Approximate values: calculated results with some random noise added.

Question: For a complex of a H interstitial defect and a W atom occupying a Mo lattice site in 2H-molybdenum(IV) sulfide (P6₃/mmc), what is the pairing energy for neutral defects (isolated defects minus complex) in approximate HSE06? Answer: -0.24 eV.
In this work, the pairing energy for neutral defects (isolated defects minus complex) for a complex of a La atom occupying a Zr lattice site and a Hf atom occupying a Zr lattice site in baddeleyite (zirconium oxide) at the approximate HSE06 level is about -0.2 eV.
At the approximate HSE06 level, the pairing energy for neutral defects (isolated defects minus complex) for a complex of a P atom occupying a Ge lattice site and a N atom occupying an O lattice site in alpha-quartz germanium oxide (P3₁21) is about 3.8 eV.
In approximate HSE06, the pairing energy for neutral defects (isolated defects minus complex) associated with a complex of a Si atom occupying an Al lattice site and a Si atom occupying an Al lattice site in wurtzite aluminium nitride is 0.63 eV.
Approximate HSE06 | a complex of a substitutional Te impurity and a substitutional As impurity in diamond cubic elemental silicon (Fd3̄m) | pairing energy for neutral defects (isolated defects minus complex) | about 0.7 eV
Within approximate HSE06, the pairing energy for neutral defects (isolated defects minus complex) for Mg on Sc's site next to Mg on Sc's site in cubic Sc2O3 (Ia-3) comes to 1.11 eV.
According to approximate HSE06, the pairing energy for neutral defects (isolated defects minus complex) for a complex of a Sc vacancy and a N atom occupying an O lattice site in bixbyite scandium(III) oxide equals about 3.89 eV.
For a system consisting of a complex of an O vacancy and an O vacancy in o-hafnium dioxide (Pca2₁), the approximate HSE06 pairing energy for neutral defects (isolated defects minus complex) is about -0.1 eV.
